Machine-learning estimates, not calculations

{"formula": "Fm3̄m cobalt(II) oxide (100)/Pnma thallium(III) fluoride (010)", "xc": "surrogate r2SCAN+rVV10", "work of separation [J/m²]": 1.5}